Calculated results with some random noise added

Calculations on the F-Y pair (F_i–Y_Hf) in monoclinic hafnium oxide with approximate HSE06 (remark: Y_Hf–F_i(0) can rearrange into a lower defect; the host may rearrange around Y_Hf–F_i(0); Y_Hf–F_i can rearrange into a lower defect; the host may rearrange around F_i(0); F_i can rearrange into a lower defect) yield an E_bind for neutral pair from neutral constituents (positive if bound) of 1 eV.
With approximate HSE06, we obtain for the Zn-Cd pair (Zn_Ga–Cd_Ga) in 3C-gallium phosphide an E_bind for Cd_Ga^- + Zn_Ga^- + h⁺ → (Cd_Ga-Zn_Ga)^- (positive if bound) of 0.06 eV.
Calculations on the S-In pair (S_Si–In_Si) in c-silicon with approximate HSE06 yield an E_bind for In_Si^- + S_Si^+ → (In_Si-S_Si)^0 (positive if bound) of 1.54 eV.
Calculations on the O-O pair (O_C–O_C) in 4H-silicon carbide with approximate HSE06 yield an E_bind for O_C^+ + O_C^+ → (O_C-O_C)^2+ (positive if bound) of 1.94 eV.
With approximate HSE06, we obtain for the Na-Mg pair (Na_i–Mg_Si) in quartz (silica) (P3221) (remark: the host may rearrange around Mg_Si–Na_i(+2); the host may rearrange around Mg_Si(+1); a lower state of Mg_Si(+1) may be missing) an E_bind for Mg_Si^+ + Na_i^+ → (Mg_Si-Na_i)^2+ (positive if bound) of 0.65 eV.
Calculations on the F-P pair (F_i–P_Ge) in diamond-cubic germanium (Fd-3m) with approximate HSE06 yield an E_bind for P_Ge^+ + F_i^- → (P_Ge-F_i)^0 (positive if bound) of 0.75 eV.
With approximate HSE06, we obtain for Li on Ga's site next to interstitial F in wurtzite GaN (P63mc) (remark: Li_Ga–F_i(0) can rearrange into a lower defect; Li_Ga–F_i can rearrange into a lower defect; F_i can rearrange into a lower defect) an E_bind for neutral pair from neutral constituents (positive if bound) of 2.44 eV.
With approximate HSE06, we obtain for the Y-Ti pair (Y_Zr–Ti_Zr) in m-zirconia an E_bind for Ti_Zr^- + Y_Zr^- → (Ti_Zr-Y_Zr)^2- (positive if bound) of -0.01 eV.
With approximate HSE06, we obtain for C on O's site next to Hf on In's site in bixbyite In2O3 (Ia-3) an E_bind for neutral pair from neutral constituents (positive if bound) of 0 eV.
Calculations on the Si-Hf pair (Si_Al–Hf_Al) in θ-alumina (C2/m) with approximate HSE06 yield an E_bind for E_F = E_v + E_g/2 (positive if bound) of -0.33 eV.
With approximate HSE06, we obtain for the W-Si pair (W_Hf–Si_Hf) in ordered Hf0.5Zr0.5O2 (Pc) (compositionally ordered alloy) (remark: some electrons of Si_Hf–W_Hf(-3) may be the host's own; some electrons of Si_Hf(-2) may be the host's own) an E_bind for Si_Hf^2- + W_Hf^- → (Si_Hf-W_Hf)^3- (positive if bound) of 0.34 eV.
With approximate HSE06, we obtain for the H-F pair (H_i–F_O) in β-gallium oxide an E_bind for Fermi level at the host's own trapped hole's level (positive if bound) of -0.66 eV.